Estimates, from a fitted model

Columns: ML-estimated total thermal conductivity [W/m·K]; ML-estimated Debye temperature θ_D [K]; ML-estimated average volume per atom [Å³ per atom]
KRuSi = 9.5 230 25.1
Sn₃Ge₄Ru₃ = 7.8 300 17.69
NiSnS₂ = 2.15 280 18.77
YAgSe2 = 1.00 210 24.8
Sc0.98Yb0.02BO3 = 20.5 710 10.08
Te₀.₉₁Se₀.₀₉ = 1.20 150 32.8
Ru₄Si₃O₁₂ = 8.2 560 10.26
Na₃CoP₆O₁₂ (No. 202) = 2.32 380 13.46